Rough figures, taken from calculations and perturbed at random.

The short answer is that the approximate r²SCAN maximum E$_{saddle}$ among steps that move the dopant for vacancy-assisted diffusion of substitutional arsenic on nitrogen sites in β-Si$_{3}$N$_{4}$ (P6$_{3}$/m, q=+1) is about 4.09 eV.
The E$_{bind}$ (Fermi level in the middle of the gap, energy cost of separating the pair) obtained with approximate HSE for the phosphorus-carbon pair (PIn–CP) in indium phosphide (InP) is about 0.7 eV.
In approximate HSE, the metastable acceptor ionization energy (0/-1) associated with Si on C's site next to interstitial H in 4H-SiC (P63mc) is 1.5 eV.
Question: For tetragonal PbTiO$_{3}$(100) with a Cu(100) overlayer (remark: this method failed a lab check: a barrier's change between two metals on one substrate), what is the hole Schottky barrier in approximate r2SCAN+rVV10 with HSE06 band edges? Answer: about 2.28 eV.
The approximate HSE functional places the E$_{bind}$ (neutral defects, energy cost of separating the pair) for C on Si's site next to C on Si's site in α-quartz SiO2 (P3221) (remark: C_Si–C_Si(0) may not be converged) at -0.7 eV.
The approximate HSE06 with spin–orbit coupling prediction for the valence band discontinuity ΔE$_{v}$ (positive if higher in the first layer) of GaAs0.125P0.875/In0.375Al0.25Ga0.375P on GaAs(110) is 0.30 eV.
Approximate HSE relative energy when substituting for Ga in the first GaN atomic layer (main interface site = 0) for Mg substituting for Al or Ga at the AlN/GaN(0001) interface (2.85×10¹⁴ atoms/cm²): about 0.02 eV.
We report the approximate r²SCAN E$_{bind}$ (Y$_{Zr}^{-1}$ + V$_{O}^{0}$ → (Y$_{Zr}$–V$_{O}$)$^{-1}$, energy cost of separating the pair) for the vacancy-yttrium pair (VO–YZr) in ZrSiO$_{4}$ (I4$_{1}$/amd) as 0.3 eV.
Turning to the vacancy-fluorine pair (VGa–FN) in gallium nitride (GaN), the approximate r²SCAN ΔE relative to the closest pair (lowest found, q = -1, d = 4.54 Å) amounts to 1.9 eV.
Note on Si$_{0.5}$Ge$_{0.5}$ on (001) Si with In substitution for either Ge or Si at the interface (1.69×10¹⁴ atoms/cm²) (remark: the alloy is an ordered stand-in): E$_{seg}$ (from bulk Si) with approximate r²SCAN is about -0.24 eV.
Applied to the InAs–AlGaSb (62.5% Al) heterointerface grown on In$_{0.9375}$Ga$_{0.0625}$As(110), approximate HSE06 with spin–orbit coupling gives the conduction band discontinuity ΔE$_{c}$ (positive if higher in the second layer) as about 1.17 eV.
The approximate r2SCAN+rVV10 with HSE06 band edges functional places the conduction band discontinuity ΔE$_{c}$ (positive if higher in the film) for the rhombohedral Al$_{2}$O$_{3}$(01$\bar{1}$2)/AlGaN$_{2}$(010) [wurtzite (10-10)] interface at 1.93 eV.
The entry for Ca in an hcp Co matrix (T = 450 K) records the approximate r²SCAN free energy change per solute atom on segregation from the bulk to grain boundaries as about -1.60 eV.
The predicted free energy change per solute atom on segregation from the bulk to grain boundaries for the Tc impurity in Ta at T = 600 K, using approximate r²SCAN, is -0.40 eV.
Our approximate dielectric-dependent hybrid with spin–orbit coupling estimate of the valence band discontinuity ΔE$_{v}$ (positive if higher in the first layer) for LaScO3/CaZrO3 on LaSc0.25In0.75O3(001) is about 0.30 eV.
Checked the approximate r2SCAN+rVV10 work of separation per unit area for the tetragonal YSi$_{2}$(001)/Ag$_{2}$ZnSnS$_{4}$(001) interface (remark: this method failed a lab check: work of separation) and got about 1.26 J/m².
